Estimates, from a fitted model

# ML-estimated bandgap [electron volts]; ML-estimated tensile modulus [GPa]; ML-estimated Debye θ [K]
ClOSbSe (No. 129): 2.10, 30.7, 177
Sb2Se1.2Te1.8: 0.34, 48.5, 177
RbSrBr3: 6.26, 20.9, 147
Al5Cd4KTe12: 2.11, 34.7, 165
Tl0.4Cs5.6MnSe4: 2.37, 19.2, 119
Sr0.3Ca0.7H2O2: 6.26, 51, 381
Ca5O6Zn: 5.56, 175, 568
Hf2O5S2Sc2 (No. 139): 3.10, 188, 427